Wherever a method is named below, the value is a machine-learned estimate of what it would give, not a calculation or measurement. Some random noise has been added.

Note on silicon with one O atom in an interstitial position sitting right next to substitutional Co on the Si site: pair binding energy (energy of the isolated neutral defects minus that of the neutral pair) with ML-estimated HSE06 is about 0.3 eV.
What does ML-estimated HSE06 give for the capture energy (drop in energy on adding one neutral interstitial to the neutral cluster) of the dopant-decorated vacancy Sb4V in silicon after capturing an interstitial Hf atom? 1.09 eV.
Within ML-estimated HSE06, the binding energy (energy released when two neutral defects form a neutral pair) for Pd at an interstitial site with the Fe-on-Si substitution as its nearest neighbour in Si (Fd-3m) comes to 1.77 eV.
As for the defect in silicon made by adding interstitial Ru to the Se2V cluster (remark: all defects neutral), the incremental interstitial binding energy with ML-estimated HSE06 comes out at 2.1 eV.
ML-estimated HSE06 predicts the binding energy for N at an interstitial site and the Ga-on-Si substitution side by side in SiGe (remark: all defects neutral) to be 0.7 eV.
The ML-estimated HSE06 value of the defect-pair binding energy for the nearest-neighbour configuration of one Ru atom in an interstitial position and B occupying one Si site in Si (remark: all defects neutral) is 1.30 eV.
The table lists the ML-estimated HSE06 total neutral-cluster binding energy for the C2N2V complex in Ge as 3.98 eV.
The short answer is that the ML-estimated HSE06 capture energy (drop in energy on adding one neutral interstitial to the neutral cluster) for Si containing interstitial N attached to the dopant-decorated vacancy Se2V is 3.2 eV.
We consider the first-neighbour pair formed by Na at an interstitial site and substitutional Hf on the Ge site in Ge (Fd-3m), for which the ML-estimated HSE06 binding energy (neutral pair relative to its separate neutral parts, positive if bound) is about 0.6 eV.
Here the binding energy (drop in energy from two distant neutral defects to one neutral pair) for a substitutional Br atom next to an extra Zn atom between lattice sites in Ge is given by ML-estimated HSE06 as 3.0 eV.
Entry for the dopant-decorated vacancy Sb4V in silicon after capturing the H interstitial: ML-estimated HSE06 trapping energy (energy released when the neutral cluster binds one more neutral interstitial) = 1.1 eV.
